Machine-learning estimates for real and hypothetical materials:

Calculations on Ir₂Pd in P3̄m1, #164 with ML-DFT-r2SCAN yield an incompressibility of 309 GPa.